Estimates, from a fitted model

Columns: ML-estimated energy gap [eV]; ML-estimated Debye temperature [K]; ML-estimated mean atomic volume [Å³]
Na3Nd3MnSnO9 | 2.74 401 13.87
Ce0.9Y0.1V2BiO8 | 1.80 350 14.08
In2S2.7Te0.3 | 1.91 216 25.4
Cu2SnCS4 | 1.94 250 20.0
Cs3MgGe3Cl11 | 3.72 170 31.1
Sr2.4Ca0.6Tm2O5Cl2 | 5.57 339 17.81
CaNb1.94Sb0.06O6 | 3.78 476 12.40
Lu4BrCl3O4 | 5.91 248 18.13
Cs2HBrO3 | 4.77 159 22.1
EuHo2LuO6 | 3.74 382 14.05
SrZnGeS4 | 3.44 287 23.6
TlPPtSe4 | 1.42 146 25.8
KAgGeS3 | 2.55 206 24.8
Hf0.83Ge0.06Sn0.94Te4 | 0.41 164 31.0
Cu2Si0.38Sn0.62S3 (space group #9) | 1.34 305 19.16
K2SBr6 | 2.07 150 30.6
SrMg2AlN3 | 3.33 568 13.14
InSe6SbSr2 | 1.67 201 27.8
Cu2ZnSn0.31Ge0.69S4 | 1.91 334 19.12
RbEuCl3 | 3.05 181 32.9
KGePS5 | 2.99 234 25.2
AsBaLi (space group #62) | 1.30 259 26.8
KSmSAs | 1.19 252 27.9
PrTeCl (space group Pnnm) | 1.66 230 27.7